ML-r2SCAN+rVV10 predicts that a-P–C (92 at.% P and 8 at.% C, 2.202 g/cm3) (remark: a learned potential made the glass) has a formation energy per atom of 0.22 eV per atom.